Estimates for ideal, clean interfaces

compound  theory  remark  work of separation per unit area [J/m^2]
film of face-centered cubic Pt(111) on pyrite CuS₂(100)  ML-r²SCAN+rVV10  -  1.85
film of cubic ScPt₃(100) on hexagonal Zr₃Al₃C₅(0001)  ML-r²SCAN+rVV10  -  4.23
film of orthorhombic SrCaGe(001) on tetragonal SrHCl(001)  ML-r²SCAN+rVV10  -  0.33
film of orthorhombic Pd₇Se₄(110) on cubic Co₂MnSi(111)  ML-r²SCAN+rVV10  -  3.3
P63/mmc Pt2Si3(10-10) on Pm-3m ThRh3(100)  ML-r²SCAN+rVV10  -  4.78
film of tetragonal MoB(001) on trigonal Sb₂Te(0001)  ML-r²SCAN+rVV10  -  1.26
film of orthorhombic TiGe₂(111) on tetragonal MoB(001)  ML-r²SCAN+rVV10  -  2.69
film of trigonal SnSe₂(0001) on cubic ZnSe(111)B  ML-r²SCAN+rVV10  -  0.43
Cmcm TiSi2(010) on I4/mcm Ta2Ni(110)  ML-r²SCAN+rVV10  -  4.88
film of orthorhombic CdP₂(010) on polar orthorhombic ZrO₂(100)  ML-r²SCAN+rVV10  -  0.62
film of body-centered cubic Mo(110) on CsCl-type TiTc(110)  ML-r²SCAN+rVV10  -  6.39
film of tetragonal Mn₂Au(110) on rhombohedral Sb₂TeSe₂(0001)  ML-r²SCAN+rVV10  this method failed a lab check: work of separation  0.89